Crystal, Symmetry, Method, σ_abs/V for a small spherical nanoparticle in water at λ = 700–1350 nm [μm²/μm³]
Ta2Au, Cmcm, ML-r²SCAN, 4.3